Crystal & Space group & Case & Method & Result \\
\hline
monoclinic Ca$_{4}$BiTe$_{2}$PtAu$_{3}$ & Cm, monoclinic & - & ML-DFT (r2SCAN) & shear modulus of elasticity 23 GPa \\
amorphous LaSiON (23.6 at.% La, 14.5 at.% Si, 57 at.% O and 5 at.% N) & - & - & an ML model of a learned potential & specific mass 5.1 g cm⁻³ \\
monoclinic CdNa$_{2}$O$_{2}$ & P2$_{1}$/c, monoclinic & - & ML-DFT (r2SCAN) & estimated bandgap energy 1.3 eV \\
tetragonal MnMg$_{4}$S$_{5}$ & I-4, tetragonal & calculated at 300 K & ML-r2SCAN+rVV10 & k$_{L}$ (no isotope scattering) 19 W/(m K) \\
Ba2Ti3O8 & C2/m & (31-1) surface, from the bulk band edges & ML-hybrid DFT (HSE06) & valence band maximum below the vacuum level 6.6 eV \\
triclinic Ac$_{7}$Nd$_{7}$Si$_{2}$PtO$_{34}$ & P1, triclinic & - & ML-DFT (r2SCAN) & optical dielectric constant calculated with r2SCAN 4.3 \\
orthorhombic SrSiS$_{3}$ & P2$_{1}$2$_{1}$2$_{1}$, orthorhombic & - & ML-hybrid DFT (HSE06) & estimated bandgap energy 4.0 eV \\
LiSbTeO6 & P312 & - & ML-DFT (r2SCAN) & bulk modulus 78 GPa \\